Learned estimates of DFT results:

When tetragonal BVO$_{4}$ [I4$_{1}$/a] is calculated with ML-HSE06, the ε$_{inf}$ is 4.7.
When Be3As2 [P-1] is calculated with ML-HSE06, the predicted band gap E$_{g}$ is 1.1 eV.
When monoclinic Hf$_{6}$BiS$_{2}$ [C2/m] is calculated with ML-r2SCAN, the room-temperature resistivity is 74 uOhm cm.
We ran ML-DD-RSH-CAM on the point defect $\mathrm{Cl_{S}}$ in monoclinic CuAlP$_{2}$S$_{6}$ [P2$_{1}$/c] (remark: further charges may be stable) and found that its (0/+) donor level above the valence band is 1.8 eV.
When monoclinic Mg$_{7}$Nb$_{2}$Po$_{14}$Se [C2/m] is calculated with ML-r2SCAN+rVV10, quasi-harmonic to first order, the r2SCAN-calculated average linear thermal expansivity at T = 300 K is 15 ppm/°C.
We ran ML-r2SCAN on the (101) surface of C5H6AgN3O3 [P1] (from the bulk band edges) and found that its valence band maximum below the vacuum level is 5.6 eV.
When a (13-3) slab of monoclinic AgSi$_{2}$Sb$_{3}$ [Cc] is calculated with an ML model of the study of adsorption in HSE06 (starting from r2SCAN+rVV10's structures), the E$_{ads}$ of COOH (HSE06) is -0.8 eV.
When amorphous Si$_{0.74}$Y$_{0.16}$Al$_{0.1}$O$_{1.87}$ is calculated with ML-r2SCAN (remark: a learned potential made the glass), the predicted E$_{gap}$ (incl. tail states) is 4.8 eV.
We ran ML-HSE06 on a (010) slab of orthorhombic Ba$_{3}$AlSb$_{3}$ [Cmce] (from the bulk band edges) and found that its valence band maximum below the vacuum level is 3.2 eV.
When amorphous TeSiHfO$_{x}$ (Te:Si:Hf = 47:45:8) is calculated with ML-r2SCAN+rVV10 (remark: a learned potential made the glass), the modulus of elasticity is 56 GPa.
We ran ML-r2SCAN+rVV10 on cubic Si$_{4}$BiSb$_{3}$ [Pm-3m] and found that its Drude plasma frequency is 8.8 eV.
We ran ML-r2SCAN+rVV10 on a neutral S vacancy in CsKAgNbS4 [I-4] (S-rich) and found that its energy of formation is 3.2 eV.
When a (110) slab of cubic CdS [F-43m] is calculated with ML-r2SCAN+rVV10, the valence band maximum below the vacuum level is 6.3 eV.
We ran ML-r2SCAN+rVV10 on a monoclinic TaSb$_{2}$ (001)/trigonal CaCl$_{2}$ (0001) junction (remark: this method failed a lab check) and found that its work of separation is 0.3 J m-2.
We ran ML-r2SCAN with HSE06 band edges on B vacancy in K3Na9GaB3N8 [P21/c] (remark: further charges may be stable) and found that its (-/0) acceptor level above the valence band is 2.3 eV.
When a W$_{5}$Si$_{3}$/6H-SiC (0001) Schottky junction is calculated with ML-r2SCAN with HSE06 band edges (remark: this method failed a lab check), the n-type Schottky barrier is 1.1 eV.
When the LaScO$_{3}$/Sr$_{x}$Pb$_{1-x}$TiO$_{3}$ (x = 0.5) heterojunction, pseudomorphic on LaScO$_{3}$(001) is calculated with an ML model of a dielectric-dependent hybrid+SOC (remark: this method failed a lab check), the band offset CBM(Sr$_{0.5}$Pb$_{0.5}$TiO$_{3}$) − CBM(LaScO$_{3}$) is -2.6 eV.
We ran ML-r2SCAN on the (132) surface of Mg4AgN3 [Imm2] and found that its γ$_{surf}$ is 1.2 J m-2.
We ran ML-r2SCAN with HSE06 band edges on the point defect $\mathrm{B_{N}}$ in triclinic ordered Ba$_{0.5}$Sr$_{0.5}$Ca$_{2}$N$_{2}$ [P-1] (remark: further charges may be stable) and found that its (-/0) acceptor level above the valence band is 1.5 eV.
We ran ML-r2SCAN on a (100) slab of tetragonal AgScSe$_{2}$ [I4$_{1}$/amd] and found that its γ$_{surf}$ is 0.4 J m-2.
When Pm-3n Mo3Si(111) on P21/m HfS3(001) is calculated with ML-r2SCAN+rVV10 (remark: this method failed a lab check), the work of separation is 2.7 J m-2.
We ran ML-r2SCAN on a ZrVSi/ZnO (10-10) Schottky junction and found that its interfacial energy γ is -1.1 J m-2.
When monolayer HfS2 on Nb(110) is calculated with ML-r2SCAN+rVV10 with HSE06 band edges (remark: this method failed a lab check), the n-type Schottky barrier is 0.4 eV.
When orthorhombic K$_{2}$Se$_{3}$ (100) grown on orthorhombic Ba$_{2}$PdF$_{6}$ (100) is calculated with ML-r2SCAN+rVV10 with HSE06 band edges, the band offset VBM(K$_{2}$Se$_{3}$) − VBM(Ba$_{2}$PdF$_{6}$) is 2.2 eV.